Surrogate-model predictions for possibly hypothetical materials.

When FrInO2 (I-42d) is calculated with ML-DFT (r2SCAN), the valence-band separation E_v1 − E_v2 is 0.022 eV.

We ran ML-r²SCAN+rVV10 on Sr2BeAs2 (Ibam) and found that its valence-band separation E_v1 − E_v2 is 0.041 eV.

We ran ML-r²SCAN+rVV10 on Hg5O4(OH)2 (P-3m1, #164) and found that its valence-band separation E_v1 − E_v2 is 0.006 eV.

We ran ML-DFT (r2SCAN) on Cs2Pa3PuO12 (R-3m, #166) and found that its valence-band separation E_v1 − E_v2 is 0.079 eV.

We ran ML-DFT (r2SCAN) on Sn2KSbF6 (R3, #146) and found that its valence-band separation E_v1 − E_v2 is 0.704 eV.

When Cs3TaPo3Se (I-42m) is calculated with ML-r²SCAN+rVV10, the valence-band separation E_v1 − E_v2 is 0.034 eV.

We ran ML-DFT (r2SCAN) on Ba2AlTlO6 (R-3) and found that its valence-band separation E_v1 − E_v2 is 0.000 eV.

We ran ML-DFT (r2SCAN) on Ba2ScInS5 (Cmc21) and found that its valence-band separation E_v1 − E_v2 is 0.005 eV.

When CdAs2O6 (P63/mcm, #193) is calculated with ML-DFT (r2SCAN), the valence-band separation E_v1 − E_v2 is 0.002 eV.

When Rb2InRhCl8 (P-1, #2) is calculated with ML-DFT (r2SCAN), the valence-band separation E_v1 − E_v2 is 0.037 eV.

We ran ML-r²SCAN+rVV10 on C26H39Cl2N2Ni4Y (C2) and found that its valence-band separation E_v1 − E_v2 is 0.051 eV.

When BaLaCuTeS2 (Cmcm, #63) is calculated with ML-r²SCAN+rVV10, the valence-band separation E_v1 − E_v2 is 0.096 eV.

When C10Cl8Ru4I4 (P-1) is calculated with ML-r²SCAN+rVV10, the valence-band separation E_v1 − E_v2 is 0.005 eV.

When Be2(BO3)(OH) (P21, #4) is calculated with ML-DFT (r2SCAN), the valence-band separation E_v1 − E_v2 is 0.015 eV.

When ordered Ga0.25Al0.75Sb (P-43m, #215) is calculated with ML-r²SCAN+rVV10, the valence-band separation E_v1 − E_v2 is 0.000 eV.

We ran ML-r²SCAN+rVV10 on Rb2K2CdSb2 (C2/c) and found that its valence-band separation E_v1 − E_v2 is 0.017 eV.

When BiIn2IrO8 (Cmmm, #65) is calculated with ML-DFT (r2SCAN), the valence-band separation E_v1 − E_v2 is 0.247 eV.

When Sc3TeI7 (P3m1, #156) is calculated with ML-r²SCAN+rVV10, the valence-band separation E_v1 − E_v2 is 0.004 eV.

When ordered Hg0.4Zn0.6Te (I-42d, #122) is calculated with ML-DFT (r2SCAN), the valence-band separation E_v1 − E_v2 is 0.001 eV.

When Sr2YNbO6 (P21/c, #14) is calculated with ML-DFT (r2SCAN), the valence-band separation E_v1 − E_v2 is 0.000 eV.

We ran ML-DFT (r2SCAN) on ordered Mg0.5Hg0.5O (R3m, #160) and found that its valence-band separation E_v1 − E_v2 is 0.012 eV.

We ran ML-DFT (r2SCAN) on Li2HfSe2S (C2/m, #12) and found that its valence-band separation E_v1 − E_v2 is 0.010 eV.

We ran ML-DFT (r2SCAN) on Ba2Pt3S8 (C2/m, #12) and found that its valence-band separation E_v1 − E_v2 is 0.156 eV.

When C14H12N2O4 (P-1, #2) is calculated with ML-DFT (r2SCAN), the valence-band separation E_v1 − E_v2 is 0.093 eV.